Rough figures, taken from calculations and perturbed at random

2H-tungsten diselenide in P6_3/mmc, (O(Se) + H(i)) complex | approximate HSE06 hybrid DFT | binding energy (positive if bound) for (O(Se)–H(i))[-1] from O(Se)[0] + H(i)[0] + e⁻ 0.54 eV
IGZO (InGaZnO4) in P2/m, (Li(Zn) + Zn(Ga)) complex, compositionally ordered alloy | approximate HSE06 hybrid DFT | ε(0/-1) − E_v 0.23 eV
monoclinic HfO2 in P21/c, S on O's site next to interstitial Li | approximate HSE06 hybrid DFT (remark: some electrons of S_O–Li_i(0) may be the host's own; a level of S_O–Li_i may be missing) | binding energy (positive if bound) for (S(O)–Li(i))[0] from S(O)[0] + Li(i)[0] 0.4 eV
sapphire (alumina), (Ti(Al) + Y(Al)) complex | approximate HSE06 hybrid DFT | ε(+2/+1) − E_v -0.16 eV
titanium dioxide (TiO2) in I4_1/amd, vacancy-assisted diffusion of substitutional Sr on Ti sites, anatase, -6 charge state | approximate r2SCAN meta-GGA (remark: The guest and the vacancy have formal charges of one sign, so they may repel, and be kept together only by the definition) | migration barrier along [1 0 0] 2.39 eV
molybdenum disulfide (MoS2) in P6_3/mmc, Pd hopping between interstitial positions, bulk 2H, neutral | approximate r2SCAN meta-GGA | energy barrier for migration within the (0 0 1) plane 0.25 eV
silicon (Si), (P(Si) + Zn(Si)) complex | approximate HSE06 hybrid DFT | binding energy (positive if bound) for E_F at midgap 1.38 eV
magnesium oxide (MgO), B hopping between interstitial positions, -1 charge state, unpaired electrons: 2 | approximate HSE06 hybrid DFT | energy barrier for three-dimensional migration 2.8 eV
hexagonal boron nitride, (Si(B) + Si(B)) complex | approximate HSE06 hybrid DFT | binding energy (positive if bound) for neutral pair from neutral constituents 0.58 eV
baddeleyite (zirconia), point defect Ba(Zr) | approximate HSE06 hybrid DFT (remark: the host may rearrange around Ba_Zr(+2); the host may rearrange around Ba_Zr(+1); a lower state of Ba_Zr(+1) may be missing; a lower state of Ba_Zr(+2) may be missing) | ε(+2/+1) − E_v 0.09 eV
gold (Au), C hopping between interstitial positions | approximate r2SCAN meta-GGA | energy barrier for three-dimensional migration 1.1 eV
GeO2 in P42/mnm, Sb migration by the interstitial mechanism, rutile, charge +5 | approximate HSE06 hybrid DFT | migration barrier along [0 1 0] 2.24 eV
zircon-type hafnium silicate, (B(Si) + B(Si)) complex | approximate HSE06 hybrid DFT (remark: the host may rearrange around B_Si–B_Si(0)) | binding energy (positive if bound) for neutral pair from neutral constituents 0.67 eV
β-gallium oxide, (N(O) + V(O)) complex | approximate HSE06 hybrid DFT | binding energy (positive if bound) for (N(O)–V(O))[+1] from N(O)[-1] + V(O)[+2] 1.23 eV
HfZrO4 in Pc, F on O's site next to Y on Hf's site, an ordered alloy | approximate HSE06 hybrid DFT | binding energy (positive if bound) for (F(O)–Y(Hf))[0] from F(O)[+1] + Y(Hf)[-1] 0.4 eV
aluminum nitride (AlN), (Ca(Al) + Zn(Al)) complex | approximate HSE06 hybrid DFT | binding energy (positive if bound) for (Ca(Al)–Zn(Al))[-1] from Ca(Al)[0] + Zn(Al)[-1] 0.39 eV
α-quartz silica, (Al(Si) + Hf(Si)) complex | approximate HSE06 hybrid DFT | ε(0/-1) − E_v 1.57 eV
zircon-type ZrSiO4, (V(O) + V(Si)) complex | approximate HSE06 hybrid DFT (remark: v_O–v_Si can rearrange into a lower defect; v_Si can rearrange into a lower defect) | binding energy (positive if bound) for (V(O)–V(Si))[-3] from V(O)[+1] + V(Si)[-4] 3.14 eV
gallium nitride (GaN), (Li(Ga) + Mg(Ga)) complex | approximate HSE06 hybrid DFT (remark: the host may rearrange around Li_Ga–Mg_Ga(+1)) | binding energy (positive if bound) for E_F at the VBM 0.86 eV
4H-silicon carbide, (Al(Si) + O(i)) complex | approximate HSE06 hybrid DFT | binding energy (positive if bound) for (Al(Si)–O(i))[-3] from Al(Si)[-1] + O(i)[-2] -1.13 eV
cubic diamond (carbon), (N(C) + Sn(C)) complex | approximate HSE06 hybrid DFT | binding energy (positive if bound) for (N(C)–Sn(C))[0] from N(C)[0] + Sn(C)[0] 1.45 eV
cubic yttrium oxide in Ia-3, (V(Y) + H(i)) complex | approximate HSE06 hybrid DFT | ε(-2/-4) − E_v 4.85 eV
beryllium oxide (BeO) in P6_3mc, P hopping between interstitial positions, wurtzite, +5 charge state | approximate r2SCAN meta-GGA (remark: In r2SCAN another form that isn't compact lies up to 0.1 eV below the one that the barrier counts from) | energy barrier for migration within the (0 0 1) plane 2.98 eV
hexagonal lanthanum oxide in P-3m1, (Hf(La) + V(O)) complex | approximate HSE06 hybrid DFT (remark: a level of Hf_La(0) may be missing) | binding energy (positive if bound) for neutral pair from neutral constituents -0.01 eV
ZnTe in F-43m, N on Te's site next to a vacancy of Te | approximate HSE06 hybrid DFT (remark: the host may rearrange around N_Te–v_Te(-1); N_Te–v_Te can rearrange into a lower defect; v_Te can rearrange into a lower defect) | binding energy (positive if bound) for (N(Te)–V(Te))[-1] from N(Te)[-1] + V(Te)[0] 0.72 eV